La$_{3}$In$_{7}$Sb$_{4}$ [C2/m, No. 12] was studied in ML-DFT (r2SCAN), where its predicted electronic band gap equals 0.0 eV.
Within ML-r2SCAN+rVV10, Y2Bi4O8Te [Cmmm] is found to have a shear modulus of 31 GPa.
Within ML-hybrid DFT (HSE06), Rb2Ti6V4Ag3O25 [Cm] is found to have an electronic contribution to the dielectric constant of 4.8.
The (0001) surface of LaAl4Si3 [P-3m1] was studied in ML-DFT (r2SCAN), where its work function equals 4.2 eV.
Within an ML model of a dielectric-dependent hybrid + spin-orbit coupling, AgTa$_{0.25}$Nb$_{0.75}$O$_{3}$/YScO$_{3}$, coherently strained to (001)-oriented AgTaO$_{3}$ (remark: this method failed a lab check) is found to have a conduction band offset of YScO$_{3}$ with respect to AgTa$_{0.25}$Nb$_{0.75}$O$_{3}$ of 3.6 eV.
C$_{14}$H$_{12}$F$_{2}$N$_{4}$S$_{2}$ [P2$_{1}$, No. 4] was studied in ML-r2SCAN+rVV10, where its m$_{e}$* equals 6 m0.
Within an ML model of a dielectric-dependent hybrid + spin-orbit coupling, β-(In$_{0.125}$Ga$_{0.875}$)$_{2}$O$_{3}$/β-AlIn$_{0.5}$Ga$_{0.5}$O$_{3}$, coherently strained to (010)-oriented β-In$_{2}$Te$_{3}$ (remark: this method failed a lab check) is found to have a conduction band offset of β-AlIn$_{0.5}$Ga$_{0.5}$O$_{3}$ with respect to β-In$_{0.25}$Ga$_{1.75}$O$_{3}$ of 0.4 eV.
Within ML-r2SCAN+rVV10, CuSbS$_{3}$ [Cc, No. 9] is found to have a predicted electronic band gap of 0.4 eV.
YIr on a Si(111) substrate was studied in ML-r2SCAN with HSE06 band edges (remark: this method failed a lab check), where its n-type Schottky barrier height equals 0.3 eV.
InGaAs (In fraction 0.375)/GaAsP (P fraction 0.5625), coherently strained to (110)-oriented GaAs was studied in ML-HSE06 + spin-orbit coupling (remark: this method failed a lab check), where its valence band offset of In$_{0.375}$Ga$_{0.625}$As with respect to GaAs$_{0.4375}$P$_{0.5625}$ equals 0.4 eV.
KBr(100) on RbYS$_{2}$(10$\bar{1}$1) was studied in ML-r2SCAN+rVV10 with HSE06 band edges, where its valence band offset of KBr with respect to RbYS$_{2}$ equals -1.2 eV.
Within ML-DFT (r2SCAN), Mn₂YF₁₁ [I4/mcm] is found to have a m$_{e}$* of 2.0 m0.
TlVBiS$_{5}$ [P2$_{1}$/c, No. 14] was studied in ML-DFT (r2SCAN), where its m$_{e}$* equals 4 m0.
amorphous Ge–As–Te–Se (16 at.% Ge, 23 at.% As, 52 at.% Te and 9 at.% Se) was studied in an ML model of a learned potential, where its ρ equals 5.1 g cm⁻³.
A neutral Sn-site vacancy (V$_{\mathrm{Sn}}$) in Co$_{4}$Sn$_{5}$ [Cmme, No. 67] (Sn-rich limit) was studied in ML-DFT (r2SCAN), where its ΔE$_{f}$ equals 1.4 eV.
Within ML-r2SCAN+rVV10, Rb2SeO2Br4 [I4/m] is found to have a m$_{h}$ of 1.6 m0.
Within ML-DFT (r2SCAN), V$_{2}$Pd$_{4}$Au$_{3}$ (100) [Immm, No. 71] is found to have a surface formation energy of 1.5 J/m2.
Within ML-DFT (r2SCAN), Ga$_{2}$CO (110) [I$\bar{4}$2d, No. 122] is found to have a surface formation energy of 1.5 J/m2.
Sr$_{5}$CaS$_{6}$ [C2/m, No. 12] was studied in ML-r2SCAN and r2SCAN+rVV10, where its electronic contribution to the dielectric constant equals 4.4.
WC on a ZnSe(110) substrate was studied in ML-DFT (r2SCAN), where its energy per unit interface area equals 2.6 J/m2.
Within ML-hybrid DFT (HSE06), Tl$_{2}$Cu$_{2}$SnTe$_{4}$ [Ibam, No. 72] is found to have an E$_{form}$ of -0.2 eV per atom.
In$_{0.875}$Ga$_{0.125}$As$_{0.125}$P$_{0.875}$/InGaAs (In fraction 0.875), coherently strained to (110)-oriented GaSb was studied in ML-HSE06 + spin-orbit coupling (remark: this method failed a lab check), where its conduction band offset of In$_{0.875}$Ga$_{0.125}$As with respect to In$_{0.875}$Ga$_{0.125}$As$_{0.125}$P$_{0.875}$ equals -0.2 eV.
Zr$_{8}$Si$_{2}$C$_{7}$ [R$\bar{3}$m, No. 166] was studied in ML-DFT (r2SCAN), where its E$_{form}$ equals -0.9 eV per atom.
Within an ML model of a learned potential, amorphous Si–Sb–Se (4 at.% Si, 29 at.% Sb and 67 at.% Se) is found to have a ρ of 4.9 g cm⁻³.
Within ML-DFT (r2SCAN), LiZr$_{2}$NbV$_{2}$F$_{18}$ [P$\bar{1}$, No. 2] is found to have a m$_{h}$ of 23 m0.
PbSnO$_{3}$/K$_{0.5}$Na$_{0.5}$SbO$_{3}$, coherently strained to (001)-oriented BiSc$_{0.75}$In$_{0.25}$O$_{3}$ was studied in an ML model of a dielectric-dependent hybrid + spin-orbit coupling (remark: this method failed a lab check), where its valence band offset of PbSnO$_{3}$ with respect to K$_{0.5}$Na$_{0.5}$SbO$_{3}$ equals 0.9 eV.
a-TaDyO$_{4}$ on 4H-SiC was studied in ML-r2SCAN with hybrid band edges (remark: a learned potential made the glass; this method failed a lab check; 4f levels left out), where its conduction band discontinuity (TaDyO$_{4}$ minus 4H-SiC) equals 0.3 eV.
SnTe(100) on GeSb$_{2}$Te$_{4}$(0001) was studied in ML-r2SCAN+rVV10 with HSE06 band edges, where its valence band offset of SnTe with respect to GeSb$_{2}$Te$_{4}$ equals 0.5 eV.
Within ML-DFT (r2SCAN), Au$_{2}$CuP$_{2}$O$_{7}$ [C2/c, No. 15] (remark: without LO-TO splitting) is found to have a maximum zone-center phonon frequency (no LO-TO splitting) of 1190 cm⁻¹.
Sc$_{2}$MoN$_{4}$ [Fd$\bar{3}$m, No. 227] was studied in ML-DFT (r2SCAN), where its m$_{e}$* equals 0.5 m0.
ZnCo2O4 [Fd-3m] was studied in ML-r2SCAN+U, where its electronic contribution to the dielectric constant equals 5.9.
Within ML-DFT (r2SCAN), Cs$_{2}$SeO$_{4}$ (210) [Pnma, No. 62] is found to have an ionisation energy of 6.3 eV.